Estimates, from a fitted model

The ML-estimated electron effective mass of Ba4GeN4 is of order 0.343 m_e.